Surrogate-model predictions

| Formula | Symmetry | Case | Theory | Result |
|---|---|---|---|---|
| 3C-CSi | F$\bar{4}$3m | $\mathrm{Co_{C}}$-$\mathrm{Na_{i}}$ | ML-estimated DFT-HSE06 | complex binding energy for $\mathrm{Co_{C}}^{•}$ + $\mathrm{Na_{i}}^{•}$ -> ($\mathrm{Co_{C}}$-$\mathrm{Na_{i}}$)$^{••}$ (positive = bound) 0.12 eV |
| HfO$_{2}$ | P2$_{1}$/c | $\mathrm{As_{i}}$ diffusion, monoclinic, q=+5 | surrogate DFT-r2SCAN | migration barrier 2.81 eV |